Learned estimates of DFT results (not simulated directly)

When O8 Se2 Sr1 Zn1 in R-3, #148 is calculated with ML-DFT-HSE06, the high-frequency polarizability α_∞ is 14.6 Å³ per formula unit.

When Cu4TeSO2 in Amm2 is calculated with ML-DFT-r2SCAN, the ρλ product along the least favorable axis is 83 ×10⁻¹⁶ Ω m².

We ran ML-DFT-r2SCAN on YBO2Te in Cmc21 (at 300 K) and found that its κ_ph ∥ c is 5.6 W/m-K.

We ran ML-DFT-r2SCAN on F13 H4 N1 Sb4 in I-4, #82 and found that its m_h (∥ ab) is 6.9 mₑ.

We ran ML-DFT-r2SCAN on Ca3 Ga7 Pd4 in C2/m, #12 and found that its optical reflectivity R at 550 nm is 67.7 %.

We ran ML-r2SCAN shifted to the HSE06 gap on B2 O6 Sr1 Zr1 in P2_1, #4 and found that its estimated absorption threshold measured from the band-gap energy is 0.151 eV.

We ran ML-DFT-r2SCAN on Pd14HgS in P4/mmm and found that its average interband dielectric loss factor ε″ over the 800–2500 nm band is 56.8.

We ran ML-DFT-r2SCAN on Au1 Ni2 Y2 in Cmmm, #65 and found that its average interband dielectric loss factor ε″ over the 800–2500 nm band is 31.3.

When amorphous La0.37Hf0.33Zr0.21Al0.09Ox is calculated with ML-r2SCAN+rVV10 (remark: a learned potential made the glass), the average bond length is 2.250 angstrom.

We ran ML-DFT-r2SCAN on CuPd3O12 in R3c and found that its vibrational free energy at 50 K is 71.6 meV/atom.

We ran ML-HSE06+SOC on the junction between Si1−xGex (x = 0.5) and Si1−xGex (x = 0.09375) on In0.3125Ga0.6875As(110) and found that its estimated bandgap of Si0.5Ge0.5 is 0.549 eV.

When an interstitial H atom (H_{i}) in Bi3 S6 Tb1 in P2_1/m, #11 is calculated with ML-r2SCAN+rVV10, against HSE06's band edges (remark: 4f levels left out), the depth ΔE of the deepest defect level from the closer of E_c and E_v is 0.462 eV.

We ran ML-DFT-r2SCAN on Ag1 Al3 Ba2 Zn4 in P-4m2, #115 and found that its unscreened plasma energy of the conduction electrons is 4.27 eV.

When ordered GeTe0.25S0.75 in P4_2mc, #105 (temperature: 300 K) is calculated with ML-r2SCAN+rVV10, the lattice component of thermal conductivity (κ_l) is 1.81 W/m-K.

We ran ML-r2SCAN, of the electrons alone, at long wavelengths on ordered La2Al1.5Ga0.5WN6 in Pm, #6 and found that its Δn is 0.106.

We ran ML-DFT-r2SCAN on Pt2MnRh in P4/mmm and found that its visible light transmittance of a 10 nm film is 16.0 %.

We ran ML-r2SCAN+rVV10 on NaSmTe2 in R-3m (at 300 K) and found that its median velocity of the phonons responsible for heat conduction is 1.59 km/s.

We ran ML-DFT-r2SCAN on Rb2La2Ni3Pd3 in Cmcm and found that its maximum plasma energy ħω_p is 2.18 eV.

We ran ML-r2SCAN+SOC on CsAgThSe3 in Cmcm and found that its r2SCAN+SOC band gap is 2.30 eV.

We ran ML-r2SCAN shifted to the HSE06 gap on GdBe3MoIrO8 in R-3c and found that its n (E ∥ c, λ = 589 nm) is 2.21.

When Ba1 Na1 Sb1 in P-6m2, #187 is calculated with ML-r2SCAN+rVV10 and r2SCAN, the magnitude of the piezoelectric charge constant under hydrostatic pressure is 0.08 pC/N.

We ran ML-DFT-r2SCAN on Mg5 Ta3 in I4/mcm, #140 and found that its Q_LSP (−ε′/ε″) at 633 nm is 0.33.

When Mg on Ge's site in Ag2MgGeTe4 in Pc (in the growth that favours it most) is calculated with ML-r2SCAN with HSE06 band edges (remark: further charges may be stable), the formation energy (charge +1, Fermi level at VBM) is 1.94 eV.

When Mg2 Pt3 Se2 in C2/m, #12 is calculated with ML-DFT-r2SCAN, the crystallographic density D_x is 10.0 g/cm³.